# Machine-learning estimates for real and hypothetical materials (not simulated directly)

According to ML-DFT (r2SCAN), Lu4Zr4Os5Pd3 [Pm-3m, #221] has a formation energy of -0.6 eV/atom. At the ML-r2SCAN+U level, a Sr2La6Cu3TiO16(010) slab [Cmmm, #65] (from the bulk band edges) shows an ionization energy of 4.3 eV. According to ML-r2SCAN+rVV10, a Sr2B2N3I(10-2) slab [P21, #4] has a surface energy of 0.7 J/m2. At the ML-r2SCAN+rVV10 level, 2L-CdNiCl4 (remark: this method failed a lab check) shows a work of separation of 0.20 J/m². According to ML-hybrid DFT (HSE06), Ta on Hf's site in KGdHfO4 [Pbcm] (remark: further charges may be stable) has a transition level above valence band (+1/0) of 4.6 eV. According to ML-hybrid DFT (HSE06), a-Si0.41La0.38Sc0.21O1.038N0.445 (remark: a learned potential made the glass) has a predicted gap with tail states of 4.1 eV. At the ML-hybrid DFT (HSE06) level, GeW17Se36 [P-6m2, #187] shows a predicted band gap of 0.0 eV. At the ML-r2SCAN and r2SCAN+rVV10 level, YInSe2 [R-3m, #166] shows a static dielectric constant of 32.